Estimates, from a fitted model

# ML-estimated room-temperature thermal conductivity [W/m·K]; ML-estimated volume per atom [Å^3]
LaTl11As2S10: 0.36 27.2
InSnTe3: 0.56 32.9
BeP: 17 12.98
cubic KO0.68Br0.32 (Fm-3m): 1.1 24.6
Mg0.92Zn0.08O: 12 9.35
CoSO3: 3.0 11.82
Ca3AlSb3: 1.5 29.6
Li2TiSeO6: 2.8 10.41
Lu2C2O7: 3.6 11.68
RbCrP2Se7: 1.0 27.0
CsDyMgSe3: 1.0 30.7
CdSi0.9Sn0.1P2: 9 21.4
LaZnBrO2: 2.3 17.60
BaIn2GeSe6: 0.54 28.4
BaCaSi2O6: 2.0 13.83
YPtB (F-43m): 18 16.24
Se0.01Te0.99O2: 2.2 14.76
Br3OV: 0.9 26.8
rhombohedral GaYS3 (R-3): 2.2 23.1
CaZn3SO7: 1.8 12.71
ZnSnP0.84As1.16: 3.1 23.9
CeVCuO: 3.7 15.46
monoclinic Na5GeP3 (P21/c): 1.8 22.9
KCdAs: 2.5 27.7